Estimates for ideal, clean interfaces

crystal & theory & remark & work of separation [J/m²] \\
\hline
Cr$_3$Si (100) deposited on Xe (110) & ML-r2SCAN+rVV10 & this method failed a lab check: work of separation & 0.31 \\
Zr$_2$Si (001) deposited on V$_2$B$_3$ (010) & ML-r2SCAN+rVV10 & - & 5.32 \\
Pnma Sb2S3(100) on Pnma SrTa2O6(001) & ML-r2SCAN+rVV10 & - & 0.63 \\
ZnTe (100) deposited on BaSnO$_3$ (100) & ML-r2SCAN+rVV10 & - & 1.11 \\
Ta$_2$C (0001) deposited on LaRu$_2$ (111) & ML-r2SCAN+rVV10 & - & 3.28 \\
AuSn (10$\bar{1}$1) deposited on In (001) & ML-r2SCAN+rVV10 & - & 1.39 \\
P4/mcc TaTe4(100) on P21/m V2O5(001) & ML-r2SCAN+rVV10 & this method failed a lab check: work of separation & 0.44 \\
SrCO$_3$ (001) deposited on cubic ZrO$_2$ (110) & ML-r2SCAN+rVV10 & - & 1.42 \\
Cu$_3$Al (100) deposited on YGe (111) & ML-r2SCAN+rVV10 & - & 2.2 \\
A15 W (110) deposited on ScTaO$_4$ (110) & ML-r2SCAN+rVV10 & this method failed a lab check: work of separation & 2.21 \\
ScB$_{12}$ (110) deposited on CdF$_2$ (110) & ML-r2SCAN+rVV10 & this method failed a lab check: work of separation & 2.31 \\
SrAgP (0001) deposited on CaGa$_4$O$_7$ (20$\bar{1}$) & ML-r2SCAN+rVV10 & - & 2.17 \\
P42/mnm MgSb2O6(100) on Pbcn AlTaO4(010) & ML-r2SCAN+rVV10 & - & 1.23 \\
CuSe$_2$ (010) deposited on SrNiF$_6$ (11$\bar{2}$0) & ML-r2SCAN+rVV10 & this method failed a lab check: work of separation & 0.48 \\
NaTmS$_2$ (10$\bar{1}$4) deposited on Cu$_3$TaSe$_4$ (100) & ML-r2SCAN+rVV10 & - & 0.8 \\
ThRh$_3$ (111) deposited on Zr$_2$InN (0001) & ML-r2SCAN+rVV10 & - & 4.39 \\
Ti$_2$O (01$\bar{1}$1) deposited on CdGeAs$_2$ (100) & ML-r2SCAN+rVV10 & this method failed a lab check: work of separation & 2.34 \\
RbTmO$_2$ (0001) deposited on Mg$_2$GeO$_4$ (111) & ML-r2SCAN+rVV10 & - & 0.74 \\
AgBr (111) deposited on ThO$_2$ (111) & ML-r2SCAN+rVV10 & - & 0.55 \\
GaAs (100) deposited on Ba$_2$OTe (001) & ML-r2SCAN+rVV10 & - & 0.51 \\
ScAlO$_3$ (110) deposited on SiO$_2$ (101) [P4$_1$2$_1$2] & ML-r2SCAN+rVV10 & - & 3.34 \\
B$_2$O$_3$ (01$\bar{1}$1)/Co (0001) interface & ML-r2SCAN+rVV10 & this method failed a lab check: a work of adhesion's change between two substrates & 0.57 \\
KInTe$_2$ (110) deposited on KN$_3$ (112) & ML-r2SCAN+rVV10 & - & 0.34 \\
PtSn (10$\bar{1}$1) deposited on Pd$_2$Si (10$\bar{1}$0) & ML-r2SCAN+rVV10 & - & 3.05 \\
BaMg$_2$As$_2$ (0001) deposited on Sr$_3$P$_2$O$_8$ (0001) & ML-r2SCAN+rVV10 & - & 0.65 \\
Cr$_2$AlC (10$\bar{1}$0) deposited on Co$_2$B (211) & ML-r2SCAN+rVV10 & - & 2.69 \\
SrHg (110) deposited on cubic SrZrO$_3$ (110) & ML-r2SCAN+rVV10 & this method failed a lab check: work of separation & 1.31 \\
BaNbO$_3$ (100) deposited on HfGe$_2$ (010) & ML-r2SCAN+rVV10 & - & 2.11 \\
Cmc21 Cs2S3(110) on P4/nmm NdOCl(001) & ML-r2SCAN+rVV10 & - & 0.19 \\
P63/mmc Ru(10-11) on Fddd SrN6(113) & ML-r2SCAN+rVV10 & this method failed a lab check: work of separation & 1.13 \\
Ni(111) on NbSi2(0001) (C40 structure) & ML-r2SCAN+rVV10 & this method has passed no lab check, and failed one on pairs that react & 4.53 \\
ZrTe$_3$ (10$\bar{1}$) deposited on TiTc (110) & ML-r2SCAN+rVV10 & - & 2.54 \\